The standard ML-estimated thermal conductivity of La1.2Lu0.8Si2O7 is 2.10 W/m·K.
The standard ML-estimated thermal conductivity of tristrontium diantimonide is 2.35 W/m·K.
The standard ML-estimated thermal conductivity of Ga2P is 6.2 W/m·K.
The standard ML-estimated thermal conductivity of ZrCoGe is 6.3 W/m·K.